Machine-learning estimates, not calculations

Task: estimate the surrogate r²SCAN+rVV10 result for Re(0001) on top of TaSi2(10−11) (remark: this method has passed no lab check, and failed one on pairs that react).
Answer: work of separation W_sep 4.2 J/m2

Task: estimate the surrogate r²SCAN+rVV10 result for I4/mmm TiAl3(001) on P4/mmm BaNb4O6(100).
Answer: work of separation W_sep 2.9 J/m2

Task: estimate the surrogate r²SCAN+rVV10 result for face-centered cubic Rh(111) deposited on B2 TbZn(100).
Answer: work of separation W_sep 4.6 J/m2

Q: What does surrogate r²SCAN+rVV10 give for cubic LaPd3(111) deposited on hexagonal AlB2(10-12)?
A: The work of separation W_sep is 2.8 J/m2.

Q: What does surrogate r²SCAN+rVV10 give for cubic CdTe(110) deposited on orthorhombic Sb2S3(100)?
A: The work of separation W_sep is 0.2 J/m2.

Q: What does surrogate r²SCAN+rVV10 give for TaN(10-11) [P-6m2] deposited on hexagonal SrAg5(0001)?
A: The work of separation W_sep is 2.7 J/m2.

Q: What does surrogate r²SCAN+rVV10 give for Pd(001) on top of Sr-terminated SrZrO3(101) (remark: this method failed a lab check: a work of adhesion's change between two substrates)?
A: The work of separation W_sep is 1.3 J/m2.

Task: estimate the surrogate r²SCAN+rVV10 result for CsCl-type VTc(111) deposited on tetragonal Hf3Te2(001).
Answer: work of separation W_sep 2 J/m2

Task: estimate the surrogate r²SCAN+rVV10 result for defect chalcopyrite ZnIn2Se4(100) deposited on orthorhombic TlF(100).
Answer: work of separation W_sep 0.1 J/m2

Task: estimate the surrogate r²SCAN+rVV10 result for cubic ZrIr3(111) deposited on B2 ThTe(111).
Answer: work of separation W_sep 3.9 J/m2

Task: estimate the surrogate r²SCAN+rVV10 result for hexagonal Nb2AlC(0001) deposited on orthorhombic perovskite NaMgF3(010) (remark: this method failed a lab check: work of separation).
Answer: work of separation W_sep 1 J/m2

Task: estimate the surrogate r²SCAN+rVV10 result for rhombohedral RbNdSe2(10-14) deposited on trigonal CaCd2Sb2(10-11).
Answer: work of separation W_sep 0.5 J/m2